| Crystal | Method | n-type Schottky barrier height [eV] |
|---|---|---|
| Sn(100)/M′-fergusonite-type YTaO<sub>4</sub>(−111) | ML-r2SCAN+rVV10 with HSE06 band edges | 1.60 |
| Cr(110)/molybdite-type MoO<sub>3</sub>(100) | ML-r2SCAN+rVV10 with HSE06 band edges | 0.33 |
| Mo(110) on Sr-ended SrSnO3(010) (orthorhombic perovskite structure) | ML-r2SCAN+rVV10 with HSE06 band edges | -0.13 |
| Ti(0001)/X1 oxyorthosilicate-type La<sub>2</sub>SiO<sub>5</sub>(100) | ML-r2SCAN+rVV10 with HSE06 band edges | 1.52 |
| Li(110)/berlinite-type AlPO<sub>4</sub>(10−12) | ML-r2SCAN+rVV10 with HSE06 band edges | 1.65 |
| Pb(001) on Ca-ended CaSnO3(010) (orthorhombic perovskite structure) | ML-r2SCAN+rVV10 with HSE06 band edges | 0.77 |
| Hf(0001)/In<sub>2</sub>O<sub>3</sub>(0001) (corundum type) | ML-r2SCAN+rVV10 with HSE06 band edges | -0.68 |
| Na(110)/lithium niobate-type LiTaO<sub>3</sub>(11−20) | ML-r2SCAN+rVV10 with HSE06 band edges | 0.43 |
| Cu(111)/SnO2-terminated cubic perovskite-type BaSnO<sub>3</sub>(001) | ML-r2SCAN+rVV10 with HSE06 band edges | 0.03 |
| CuPd(110)/Si<sub>3</sub>N<sub>4</sub>(0001) (β-silicon nitride type) | ML-r2SCAN+rVV10 with HSE06 band edges | 4.03 |
| CoAl(110)/baryte-type BaSO<sub>4</sub>(100) | ML-r2SCAN+rVV10 with HSE06 band edges | 3.21 |
| Os(0001) on B2O3(01−11) (trigonal boria structure) | ML-r2SCAN+rVV10 with HSE06 band edges | 3.66 |
| Pt<sub>3</sub>Sn(111)/wolframite-type InTaO<sub>4</sub>(−111) | ML-r2SCAN+rVV10 with HSE06 band edges | 2.49 |
| Rh(111)/ZrO<sub>2</sub>(100) (polar orthorhombic hafnia type) | ML-r2SCAN+rVV10 with HSE06 band edges | 1.97 |
| Zn(0001) on Mg-ended KMgF3(001) (cubic perovskite structure) | ML-r2SCAN+rVV10 with HSE06 band edges | 4.55 |
| Tl(0001)/BaO-terminated cubic perovskite-type BaZrO<sub>3</sub>(001) | ML-r2SCAN+rVV10 with HSE06 band edges | 1.87 |